Surrogate-model predictions

Task: estimate the ML-r2SCAN+rVV10 result for Im-3m Ta(110) on Pm-3m LuPd(111).
Answer: work of separation 3.23 J/m²

Task: estimate the ML-r2SCAN+rVV10 result for Td-WTe2 (001) on orthorhombic PdGe (111).
Answer: work of separation 1.13 J/m²

Task: estimate the ML-r2SCAN+rVV10 result for anti-ThCr2Si2-type Gd2BiO2 (001) on L21 Co2FeAl (110).
Answer: work of separation 2.83 J/m²

Q: What does ML-r2SCAN+rVV10 give for P21/m HfSe3(10-1) on P63/mmc TlInS2(0001)?
A: The work of separation is 0.27 J/m².

Task: estimate the ML-r2SCAN+rVV10 result for tetragonal Nb3B2 (100) on fcc Pd (100).
Answer: work of separation 4.72 J/m²

Task: estimate the ML-r2SCAN+rVV10 result for orthorhombic Ru4Si3 (001) on tetragonal PrSF (001) (remark: this method failed a lab check: work of separation).
Answer: work of separation 1.5 J/m²

Task: estimate the ML-r2SCAN+rVV10 result for β-Mo2N (101) on cubic TiRu (110).
Answer: work of separation 4.66 J/m²

Task: estimate the ML-r2SCAN+rVV10 result for trigonal Ta2C (01-11) on orthorhombic Ta5B6 (111).
Answer: work of separation 4.01 J/m²

Task: estimate the ML-r2SCAN+rVV10 result for tetragonal Si3Ge (112) [diamond structure (110)] on cubic Rb2O (110).
Answer: work of separation 0.97 J/m²

Q: What does ML-r2SCAN+rVV10 give for cubic SrTl (111) on CsCl-type SmRh (110)?
A: The work of separation is 1.74 J/m².

Task: estimate the ML-r2SCAN+rVV10 result for cubic NdSe (100) on cubic ZrRh3 (110).
Answer: work of separation 2.85 J/m²

Task: estimate the ML-r2SCAN+rVV10 result for P42/mnm SnO2(110) on Pbam Pb3O4(100).
Answer: work of separation 0.98 J/m²

Task: estimate the ML-r2SCAN+rVV10 result for Cmcm Pd3S(001) on Cmcm ZrGe2(021).
Answer: work of separation 2.53 J/m²

Task: estimate the ML-r2SCAN+rVV10 result for P42/nmc ZrO2(001) on F-43m SiC(110).
Answer: work of separation 2.89 J/m²

Task: estimate the ML-r2SCAN+rVV10 result for CrB-type TaB (010) on orthorhombic Nb2B3 (010).
Answer: work of separation 7.47 J/m²

Q: What does ML-r2SCAN+rVV10 give for cubic ScPd3 (100) on cubic SrO (100) (remark: this method failed a lab check: work of separation)?
A: The work of separation is 1.09 J/m².